Estimates, from a fitted model

# ML-estimated atomic volume Ω [Å³/atom]; ML-estimated hardness [GPa]; ML-estimated enthalpy of formation from the elements [eV/atom]; ML-estimated thermal conductivity [W/(m K)]; ML-estimated rigidity modulus [GPa]
Al(Pt3S4)2 17.9, 4.63, -0.53, 6.2, 39.2
Na2OsI3Cl3O5 23, 1.41, -0.9, 1.0, 9.3
Sr2ZnGe2O6.95Se0.05 (space group P-42_1m, no. 113) 15.0, 5.4, -2.5, 2.1, 36.9
Ba2ZnCrF9 14.3, 2.91, -3.5, 1.1, 27.6
ReCl2.85Br0.15 26, 1.39, -0.76, 1.2, 6.9
YNi4.8Pd0.2 13.7, 5.1, -0.34, 36, 70
AgSm(MoO4)2 14.1, 4.18, -2.2, 1.6, 30.0
Ge0.81Sn0.19Bi2Te4 (space group R-3m, no. 166) 31, 0.66, -0.23, 0.70, 19.4
AlSeBr (space group Pnma, no. 62) 29, 1.07, -1.2, 2.1, 7.9
Sr2GdNbO6 14.3, 6.7, -3.4, 2.2, 67
KCuAuS3 23, 1.44, -0.52, 0.9, 14.1
SrHf0.41Ti0.59O3 12.6, 10.2, -3.6, 4.9, 103
Mn3P4H2Ba2O16 12.4, 3.42, -2.6, 1.7, 34.7
LiPtIn2 16.9, 2.50, -0.61, 64, 35.5
Sn0.5Ge0.5Se 25, 0.98, -0.38, 1.0, 17.1
Mg3Co6O11 9.5, 11.9, -1.9, 12, 81
MgH7C9NO4 (space group C2/c, no. 15) 10.6, 2.04, -0.51, 2.7, 9.7
NaBa6DyS8 29, 2.48, -2.3, 1.1, 25.5
SiP2H4O9 (space group P2_1/c, no. 14) 10.0, 3.51, -2.1, 2.1, 28.6
tristrontium diarsenide (Sr3As2) 32, 1.99, -1.2, 1.5, 20.4
Cs5Ti6FeO16 16.5, 5.2, -2.9, 1.7, 30.1
SrP2H2O7 12.0, 2.85, -2.4, 1.4, 24.5
Hf3Mo2P3 16.0, 11.1, -1.1, 13, 113
TbSc5 26, 0.77, -0.12, 12, 28.6
Fe3Mn4Si6 (space group P42/mbc) 11.7, 11.4, -0.36, 6.1, 107
RbSmCdTe3 36, 1.22, -1.2, 0.76, 12.3
Ba2MnSn2IO7 18.6, 3.74, -2.3, 1.8, 30.7
NaNOCl2 19.6, 0.384, -0.9, 1.0, 6.3
Nb2Pb2S4O15 13.9, 3.15, -1.8, 1.5, 26.9
Gd2IrO5 13.4, 8.2, -2.7, 3.6, 60
Nb3B7Ir4 10.5, 16.8, -0.58, 12, 129
YbGeNi 17.3, 4.71, -0.72, 13, 42.9